A fitted model's guesses for real and hypothetical materials (not simulated directly):

When tetragonal CoGeO4Zn in P4_122, tetragonal is calculated with ML-r2SCAN+U, the C12 is 99 GPa.

When tetragonal As2Cu2Sr in I4/mmm, tetragonal is calculated with ML-r²SCAN, the lowest-energy plasmon is 15 eV.

We ran ML-r²SCAN on orthorhombic Pd6Ti5Zn in Immm, orthorhombic and found that its D(EF) with spin-orbit interaction is 0.8 per eV per atom.

We ran ML-r2SCAN+rVV10 shifted to the HSE06 gap on monoclinic GeH18C15O10 in P2_1, monoclinic and found that its static refractive index n(0) is 1.7.

We ran ML-r2SCAN+rVV10 shifted to the HSE06 gap on monoclinic AcFr2Se4Y in P2/m, monoclinic and found that its static electronic birefringence is 0.07.

When monoclinic GeN4SnZn2 in Pc, monoclinic is calculated with ML-r²SCAN, the ρ_calc is 6.4 g/cm3.

We ran ML-r²SCAN on orthorhombic MgO4Ra2Sr in Cmmm, orthorhombic and found that its conduction-band effective mass along c is 0.5 m₀.

When orthorhombic Au4Bi4CaCd4Pb2 in Pmmn, orthorhombic is calculated with ML-r²SCAN, the ρ0λ along the best axis is 23 ×10⁻¹⁶ Ω m².

When a (100) slab of monoclinic In4Pt2Sr3 in C2/m, monoclinic is calculated with ML-r²SCAN, the tensile surface stress τ averaged over in-plane directions is 0.5 N/m.

We ran ML-r²SCAN on tetragonal AlGa3Pd4Y2 in P-4m2, tetragonal and found that its average interband ε₂ between 800 and 2500 nm is 39.

When Fr2La2WO7 in R-3c is calculated with ML-r²SCAN, the ρ_calc is 7.7 g/cm3.

When triclinic CsH4NaZn in P-1, triclinic is calculated with ML-HSE06, the estimated energy gap including spin-orbit interaction is 4.8 eV.